Machine-learning estimates for real and hypothetical materials.

We ran ML-DFT-r2SCAN on Bi4Pd8S (space group Pmm2) and found that its plasma frequency is 3.50 eV.

When Ga12Mn (space group Im-3) is calculated with ML-DFT-r2SCAN, the plasma frequency is 4.74 eV.

When As2EuMn2Y (space group Pmc2_1) is calculated with ML-DFT-r2SCAN, the plasma frequency is 0.55 eV.

We ran ML-DFT-r2SCAN on Au4Ca3La3 (space group Amm2) and found that its plasma frequency is 2.36 eV.

We ran ML-DFT-r2SCAN on LaY2Sn3Ge6Au6 (space group Cmcm) and found that its plasma frequency is 3.51 eV.

We ran ML-DFT-r2SCAN on Cu2ScSb (space group P2) and found that its plasma frequency is 1.58 eV.

We ran ML-DFT-r2SCAN on BiNd2Rh2 (space group P4/mbm) and found that its plasma frequency is 3.67 eV.

We ran ML-DFT-r2SCAN on Rh5Sb2Sc (space group Immm) and found that its plasma frequency is 3.36 eV.

We ran ML-DFT-r2SCAN on Ga6PtRh5 (space group Immm) and found that its plasma frequency is 4.92 eV.

When BaPd3Sn2 (space group P6/mmm) is calculated with ML-DFT-r2SCAN, the plasma frequency is 4.67 eV.

We ran ML-DFT-r2SCAN on Ba6CoNb (space group P4/mmm) and found that its plasma frequency is 1.72 eV.

We ran ML-DFT-r2SCAN on CoNi2W (space group Cmcm) and found that its plasma frequency is 2.64 eV.

We ran ML-DFT-r2SCAN on Hf3MgN (space group Cmcm) and found that its plasma frequency is 3.35 eV.

When Bi2La3S (space group P-3m1) is calculated with ML-r2SCAN+rVV10, the plasma frequency is 2.74 eV.

We ran ML-DFT-r2SCAN on AuLaPd4 (space group F-43m) and found that its plasma frequency is 3.65 eV.

We ran ML-DFT-r2SCAN on Al2CuRh15Sb4 (space group C2/c) and found that its plasma frequency is 2.61 eV.

When C8GaNbTi3Zr3 (space group P4mm) is calculated with ML-r2SCAN, from the Fermi surface, the mean plasma frequency is 3.19 eV.

We ran ML-DFT-r2SCAN on Sr2Cu4AgSb3 (space group P-4m2) and found that its plasma frequency is 3.48 eV.

We ran ML-DFT-r2SCAN on AgBa3IrO7PbPd (space group P-31c) and found that its plasma frequency is 1.24 eV.

We ran ML-DFT-r2SCAN on Fe2Mo8RuZn (space group P-6m2) and found that its plasma frequency is 3.17 eV.

When Ge2MnTl (space group Pmn2_1) is calculated with ML-DFT-r2SCAN, the plasma frequency is 3.61 eV.

When RhRuY (space group Imma) is calculated with ML-DFT-r2SCAN, the plasma frequency is 4.34 eV.

We ran ML-DFT-r2SCAN on Ba2Ga7Ir (space group P-4m2) and found that its plasma frequency is 4.01 eV.

When Y2Co15Al2 (space group I4/mmm) is calculated with ML-DFT-r2SCAN, the plasma frequency is 3.32 eV.